Calculated results with some random noise added

compound	symmetry	system	theory	charge transition level (+1/-1) below the conduction band minimum [eV]
4H-SiC	P63mc	B on C's site next to interstitial O	approximate HSE06	1.62